| formula | symmetry | system | method | remark | result |
|---|---|---|---|---|---|
| (100)-oriented alpha-PbNi(SeO₃)₂ surface | - | - | ML-r²SCAN | - | IP 6.15 eV |
| AGGS (AgGaGeS₄) | P1 | vacant S site (Va(S)) | ML-r2SCAN with HSE06 band edges | further charges may be stable | acceptor ionization energy (1-/0) 2.03 eV |
| Fe₃Cu | Fm3̄m | - | ML-r2SCAN, quasi-harmonic to first order | - | r2SCAN-calculated average linear thermal expansivity at T = 300 K 12.8 ppm/°C |
| glassy K₂O/Na₂O/Li₂O-doped SiO₂ (11.1 mol% K₂O, 9.9 mol% Na₂O and 2.5 mol% Li₂O) | - | - | ML-r²SCAN | a learned potential made the glass | zero-frequency dielectric constant 5.62 |
| CsCl-type rubidium hydride | - | - | ML-r²SCAN | - | electronic dielectric permittivity εel (r2SCAN meta-GGA) 2.79 |
| Ru(112̄0)–1L GeS interface | - | - | ML-r2SCAN+rVV10 | - | unrelaxed W_sep 4.92 J/m2 |
| glassy ZrO₂-B₂O₃-Al₂O₃-SiO₂ (17 mol% B₂O₃, 17 mol% SiO₂ and 13.7 mol% Al₂O₃, balance ZrO₂) | - | - | ML-r2SCAN+rVV10 | a learned potential made the glass | ρ 3.82 g/cc |
| Hf₅Sn₃/InGaP₂(110) | - | - | ML-r2SCAN with HSE06 band edges | this method failed a lab check | Schottky barrier Φn 0.78 eV |
| K₄BaCl₆ | Cmcm | - | ML-r2SCAN+rVV10 | - | estimated VBM–CBM gap 5.52 eV |
| YNiBi | F-43m | carriers: holes | ML-HSE06 with spin-orbit coupling where it matters, averaged at 300 K | - | avg. mh* at the HSE06 level 0.236 mₑ |
| TaNb₄Mo₃ | P4/mmm | - | ML-HSE06 | - | estimated VBM–CBM gap 0.00 eV |
| MoOs/HfSiO₄ stack | - | - | ML-r²SCAN | a learned potential made the glass; this method failed a lab check | effective work function 4.30 eV |